Output of a DFT surrogate for known or invented materials (not calculations).

formula; method; remark; work of separation (WoS) [J/m^2]
hexagonal cadmium sulfide (10-10)/tetragonal barium triselenide (101) stack, coincidence cell 2; ML-r2SCAN+rVV10; this method failed a lab check; 0.53
hexagonal AuSn(0001)/chalcopyrite CuBS2(101) stack; ML-r2SCAN+rVV10; this method failed a lab check; 1.18
hexagonal scandium oxysulfide (0001)/monoclinic alumina(100) stack; ML-r2SCAN+rVV10; this method failed a lab check; 1.05
hexagonal NbAu2(11-20)/trigonal CaMg2As2(0001) stack; ML-r2SCAN+rVV10; this method failed a lab check; 1.69
t-ZrO2(100)/anticotunnite cesium sulfide (100) stack; ML-r2SCAN+rVV10; this method failed a lab check; 0.67
pyrochlore bismuth iridate (100)/NaCl-type terbium nitride (100) stack; ML-r2SCAN+rVV10; this method failed a lab check; 1.62
pyrochlore bismuth ruthenate (111)/trigonal GST(0001) stack; ML-r2SCAN+rVV10; this method failed a lab check; 0.62
tetragonal PZT 50/50 (100) [perovskite (110)]/orthorhombic antimony selenide (100) stack; ML-r2SCAN+rVV10; this method failed a lab check; 0.51
tetragonal hafnium dihydride (101)/trigonal Mg3Nb6O11(0001) stack; ML-r2SCAN+rVV10; this method failed a lab check; 1.44
cubic gallium nitride (110)/cubic gallium nitride (111)A stack; ML-r2SCAN+rVV10; this method failed a lab check; 3.46
P-3m1 SrZn2P2(0001) on P63mc ZnO(0001)A; ML-r2SCAN+rVV10; this method failed a lab check; 1.67
fcc copper(111)/tetragonal bismuth oxyselenide (101) stack, coincidence cell 3; ML-r2SCAN+rVV10; this method failed a lab check; 0.92
tetragonal PZT 50/50 (110) [perovskite (100)]/cubic silicon(110) stack; ML-r2SCAN+rVV10; this method failed a lab check; 1.44
hexagonal PtSb(10-11)/cubic cesium hydride (100) stack; ML-r2SCAN+rVV10; this method failed a lab check; 1.13
tetragonal lanthanum oxychloride (001)/tetragonal AgLaOS(001) stack; ML-r2SCAN+rVV10; this method failed a lab check; 0.60
Fm-3m CeO2(111) on Fm-3m SrSe(100); ML-r2SCAN+rVV10; this method failed a lab check; 0.59